Ba2CrRuO6 (space group P21), (001) surface plane
functional: ML-r²SCAN
surface energy: 1.00 J/m²

Ni2Cu5Zn2 (space group Cm), (010) surface plane
functional: ML-r²SCAN
surface energy: 1.72 J/m²

TlBeCl3 (space group Pnma), (101) surface
functional: ML-r2SCAN+rVV10
surface energy: 0.20 J/m²

Y2Co3Ge (space group P63/mmc), (10-10) surface plane
functional: ML-r²SCAN
surface energy: 1.45 J/m²